Estimated by a model fitted to DFT

compound & functional & remark & result \\
\hline
P6$_{3}$/mmc Lu(0001) deposited on I$\bar{4}$2d AgAlSe$_{2}$(101) & ML-r2SCAN+rVV10 & this method failed a lab check: work of separation & separation work 2.3 J m⁻² \\
Zr(0001) in contact with C40-type VSi$_{2}$(0001) & ML-r2SCAN+rVV10 & this method has passed no lab check, and failed one on pairs that react & ideal work of separation (W$_{sep}$) 4 J m⁻² \\